Estimates for ideal, clean interfaces

| Formula | Theory | Remark | Work of separation [J/m²] |
|---|---|---|---|
| Pnma Cr3C2(001) on a P6_3/mmc Ti3Al(20-21) substrate | surrogate r2SCAN+rVV10 | - | 4.95 |
| Pm-3m CsPbCl3(100) on a Cmcm AgCuS(010) substrate | surrogate r2SCAN+rVV10 | - | 0.46 |
| Pnma PtGe(001) on a P4/mcc TaTe4(110) substrate | surrogate r2SCAN+rVV10 | - | 1.01 |
| Fm-3m Ni(111) on a P2_1/c Ba2Bi2O5(10-1) substrate | surrogate r2SCAN+rVV10 | this method failed a lab check: work of separation | 0.97 |
| Fm-3m Co2FeAl(100) on a P-3m1 SnSe2(0001) substrate | surrogate r2SCAN+rVV10 | this method failed a lab check: work of separation | 2.76 |
| Pm-3m VTc(111) on a Cmcm V2B3(111) substrate | surrogate r2SCAN+rVV10 | - | 4.35 |
| Fd-3m HfMo2(111) on a P6_3mc CdBr2(0001) substrate | surrogate r2SCAN+rVV10 | this method failed a lab check: work of separation | 0.77 |
| P4_2/mnm MoO2(101) on a Pnma TlAgTe(101) substrate | surrogate r2SCAN+rVV10 | this method failed a lab check: work of separation | 0.96 |
| Pm-3m ScAl3(111) on a P-6m2 WN(0001) substrate | surrogate r2SCAN+rVV10 | - | 5.18 |
| Fm-3m Fe3Al(100) on Fd-3m Ge(110) | surrogate r2SCAN+rVV10 | this method failed a lab check: work of separation | 3.07 |
| P6/mmm YCo5(11-21) on a Pmmn TaNi3(010) substrate | surrogate r2SCAN+rVV10 | - | 4.77 |
| P6/mmm YSi2(10-10) on a P3_121 Te(10-10) substrate | surrogate r2SCAN+rVV10 | this method failed a lab check: work of separation | 0.63 |
| Fm-3m CrN(100) on I-42m Cu2CdGeSe4(001) | surrogate r2SCAN+rVV10 | - | 0.96 |
| Fm-3m ThP(100) on a Pnma Sb2S3(100) substrate | surrogate r2SCAN+rVV10 | this method failed a lab check: work of separation | 0.98 |
| P-6m2 WN(0001) on an I4/mcm Ta5Si3(101) substrate | surrogate r2SCAN+rVV10 | - | 6.21 |
| Pm-3m Ti3InN(100) on Fm-3m NaCl(100) | surrogate r2SCAN+rVV10 | this method failed a lab check: work of separation | 0.34 |
| Pnma Ir2Si(001) on Fm-3m Ca(111) | surrogate r2SCAN+rVV10 | - | 3.13 |
| I4/mmm TiH2(112) on a R-3m Y2C(0001) substrate | surrogate r2SCAN+rVV10 | - | 2.08 |
| Fm-3m GeTe(100) on a F-43m ZnTe(110) substrate | surrogate r2SCAN+rVV10 | - | 0.39 |
| Pnma IrGe(001) on a R32 Ni3S2(10-11) substrate | surrogate r2SCAN+rVV10 | - | 1.64 |
| P-3m1 Ag2F(01-11) on a P6_3/mmc GaS(0001) substrate | surrogate r2SCAN+rVV10 | this method failed a lab check: work of separation | 0.52 |
| Pnnm CaBr2(010) on an I-4 BAsO4(100) substrate | surrogate r2SCAN+rVV10 | - | 0.64 |
| Fm-3m Al(111) on a Cmcm CrB(010) substrate | surrogate r2SCAN+rVV10 | - | 4.28 |
| Fm-3m Rh(110) on a Fm-3m Co2FeAl(110) substrate | surrogate r2SCAN+rVV10 | - | 4.31 |
| Fm-3m Cu(110) on Pm-3m PrMg(100) | surrogate r2SCAN+rVV10 | - | 2.4 |
| Pm-3m PdCu3(100) on an I-4 Cu2ZnSnS4(001) substrate | surrogate r2SCAN+rVV10 | this method failed a lab check: work of separation | 1.73 |
| P-3m1 BaMg2Sb2(10-11) on a P4/nmm BaHI(001) substrate | surrogate r2SCAN+rVV10 | - | 0.27 |
| film of Mg(0001) on TaSi2(11−21) | surrogate r2SCAN+rVV10 | this method has passed no lab check, and failed one on pairs that react | 2.04 |
| Pnma PtSi(100) on a P2_1/m MoTe2(001) substrate | surrogate r2SCAN+rVV10 | - | 0.84 |
| film of Al(001) on KCl(001) | surrogate r2SCAN+rVV10 | this method failed a lab check: a work of adhesion's change between two substrates | 0.27 |
| Fd-3m HfMo2(110) on a Fm-3m Ir(100) substrate | surrogate r2SCAN+rVV10 | - | 6.08 |
| film of CuPd(110) on WSi-terminated W5Si3(110) | surrogate r2SCAN+rVV10 | this method has passed no lab check, and failed one on pairs that react | 4.31 |